Surrogate-model predictions for possibly hypothetical materials.

When the In0.4375Ga0.5625Sb–Hg0.3125Cd0.6875S0.875Se0.125 heterointerface, (001) orientation, at the in-plane lattice constant of In0.25Al0.75Sb is calculated with ML-HSE06+SOC (remark: this method failed a lab check), the Ec(Hg0.3125Cd0.6875S0.875Se0.125) - Ec(In0.4375Ga0.5625Sb) is -0.6 eV. We ran ML-HSE06+SOC on In0.0625Al0.9375Sb/GaAs on GaSb(110) (remark: this method failed a lab check) and found that its Ec(GaAs) - Ec(In0.0625Al0.9375Sb) is -1.3 eV.